Neural-network predictions for known or invented materials (not calculations)

Task: estimate the ML-DFT-r2SCAN result for Cs₂GeBr₅F [I4mm, #107].
Answer: static dielectric constant ε0 6.16

Q: What does ML-r2SCAN+U give for NiGa2SnO6 [R3]?
A: The static dielectric constant ε0 is 12.4.

Q: What does ML-r2SCAN and r2SCAN+rVV10 give for K2NaY6Cu3Se12 [P1]?
A: The static dielectric constant ε0 is 13.8.

Q: What does ML-r2SCAN+rVV10 give for BiTeIrRuSeS [P-1]?
A: The static dielectric constant ε0 is 29.5.

Task: estimate the ML-DFT-r2SCAN result for Cu₃Na₂RbP₂ [R3̄m, #166].
Answer: static dielectric constant ε0 14.1

Task: estimate the ML-r2SCAN and r2SCAN+rVV10 result for BiTa₇Ba₅As₂O₂₁ [Ima2, #46].
Answer: static dielectric constant ε0 57.5

Task: estimate the ML-PBEsol+U result for IrInCa₂O₆ [C2/m, #12].
Answer: static dielectric constant ε0 21.9

Q: What does ML-HSE06+D3 give for Lu2CdCoAsS5 [P-1]?
A: The static dielectric constant ε0 is 15.5.

Task: estimate the ML-r2SCAN+rVV10 result for stannite SnMgCu₂S₄.
Answer: static dielectric constant ε0 10.0

Q: What does ML-r2SCANh give for Ga₂CdGeTe₂ [P6̄2m, #189]?
A: The static dielectric constant ε0 is 13.4.

Q: What does ML-DFT-HSE06 give for YMoN3 [C2/c]?
A: The static dielectric constant ε0 is 15.9.

Task: estimate the ML-HSEsol result for Li₃KTe₂ [C2/m, #12].
Answer: static dielectric constant ε0 8.5